Surrogate-model predictions

[ML-r2SCAN with HSE06 band edges] InHF₂ (Pnma, no. 62), substitutional Sn on the In site (remark: further charges may be stable): (+/0) charge transition level above the VBM = 2.75 eV
[ML-r2SCAN+rVV10] amorphous Al49S19Zr18Ir14 oxide (remark: a learned potential made the glass): ρ = 4.20 g cm⁻³
[ML-r2SCAN+U] copper(II) hexafluoroarsenate (P1̄, no. 2): electron effective mass = 24.7 m0
[ML-r²SCAN] Th₆Ti₈As₃N₆O₆ (C222₁, no. 20): shear modulus μ = 88 GPa
[ML-r2SCAN+rVV10] BaAg₂TiTe₄ (I4̄2m, no. 121): E_form = -0.78 eV atom⁻¹
[ML-r²SCAN] Ba₂BiNbO₆ (111) (Fm3̄m, no. 225), from the bulk band edges: VBM depth below vacuum = 3.08 eV
[ML-r²SCAN] Cu3Au-type Zr₃In: room-temperature resistivity = 37.1 uOhm cm
[an ML model of a dielectric-dependent hybrid with spin–orbit coupling] PbZr0.25Ti0.75O3/KNbO3 on SrTiO3(001) (remark: this method failed a lab check): conduction band discontinuity ΔEc (positive if higher in KNbO₃) = -0.50 eV
[ML-r2SCAN+rVV10] non-crystalline Nb–Ba–Al–O (12.7 at.% Nb, 12.7 at.% Ba, 12 at.% Al and 62.5 at.% O) (remark: a learned potential made the glass): ΔE_form = -3.16 eV atom⁻¹
[ML-r²SCAN] Ti₂₉O₃₁ (Cm, no. 8) (remark: without LO-TO splitting): highest optical phonon frequency at Γ = 643 cm^-1
[ML-r2SCAN+rVV10] amorphous Al36Si34Ge30 oxide (remark: a learned potential made the glass): ρ = 3.00 g cm⁻³
[ML-r2SCAN+rVV10] non-crystalline Ta–Ba–Ge–La–O (17.1 at.% Ta, 6.7 at.% Ba, 5 at.% Ge, 4.7 at.% La and 66.5 at.% O) (remark: a learned potential made the glass): ρ = 6.70 g cm⁻³
[ML-r2SCAN+rVV10] K₂Rb₁₃Ta₃Te₆S₉ (I4₁/a, no. 88): K0 = 17.8 GPa
[ML-r²SCAN] Er₂AlZn₂I (P6₃mc, no. 186): room-temperature resistivity = 42.4 uOhm cm
[ML-r2SCAN+rVV10] Cu₃Ge₂AlTe₆ (I4̄2d, no. 122): predicted band gap = 0.00 eV
[ML-HSE06] RbRuI₆ (F4̄3m, no. 216): predicted band gap = 0.27 eV
[ML-r²SCAN] non-crystalline Ti–Ge–La–O (16.3 at.% Ti, 10.1 at.% Ge, 8.3 at.% La and 65.3 at.% O) (remark: a learned potential made the glass): predicted electronic gap counting tail states = 3.32 eV
[ML-r²SCAN] Mg₂CoAl₃Te₈ (P6₃mc, no. 186) (remark: without LO-TO splitting): highest optical phonon frequency at Γ = 365 cm^-1
[ML-r2SCAN with HSE06's shift] non-crystalline Hf–Al–O–N (35.8 at.% Hf, 3.1 at.% Al, 30.5 at.% O and 30.5 at.% N) (remark: a learned potential made the glass; this method failed a lab check): predicted Tauc gap = 3.26 eV
[ML-r²SCAN] Ca₄NiO₃ (P4mm, no. 99): predicted band gap = 0.00 eV
[ML-r2SCAN+U] Ca₄MnTiO₈ (P1̄, no. 2): E_form = -3.09 eV atom⁻¹
[ML-r²SCAN] c-BN (001)/Gd₅Si₃ interface: γ_int = 2.96 J/m²
[ML-HSE06] non-crystalline Sr–Si–Ta–O (19.2 at.% Sr, 16.4 at.% Si, 3.5 at.% Ta and 60.9 at.% O) (remark: a learned potential made the glass): predicted electronic gap counting tail states = 5.28 eV
[ML-r²SCAN] Rb₃HTe (Pm3̄m, no. 221): shear modulus μ = 10.3 GPa
[ML-r2SCAN+rVV10] orthorhombic ScAlN₂ (110) [wurtzite (10-10)]/rhombohedral NaLuS₂ (101̄4) junction (remark: this method failed a lab check): W_sep = 1.12 J/m²
[ML-HSE06 with spin–orbit coupling] CdSe₁₋ₓTeₓ (x = 0.5)/InₓGa₁₋ₓSb (x = 0.5), coherently strained to (001)-oriented GaSb (remark: this method failed a lab check): conduction band discontinuity ΔEc (positive if higher in In₀.₅Ga₀.₅Sb) = 0.22 eV
[ML-r²SCAN] Ba₂MgGa₃ (Imm2, no. 44): predicted band gap = 0.00 eV
[ML-r²SCAN] Ti₂Au₃Sr₂ (R3m, no. 160): E_form = -0.47 eV atom⁻¹
[ML-r²SCAN] K2SrYH3N2 (Pnma): effective mass of holes = 5.7 m0
[ML-r²SCAN] Hf₅IrSb₂ (I4/mcm, no. 140): predicted band gap = 0.00 eV
[ML-r²SCAN] GaTaP (101) (Pnma, no. 62): workfunction = 4.49 eV
[ML-HSE06] AgBS₂ (C2/c, no. 15): ε_inf = 5.67